Surrogate-model predictions

## InGaZnO4 (P2/m), Fe substituting for Zn in the first coordination shell of P on the In sublattice, an ordered alloy
ML-predicted HSE06 results
binding energy (attraction positive) for Fe_Zn(+1) + P_In(+2) → Fe_Zn–P_In(+3): -0.46 eV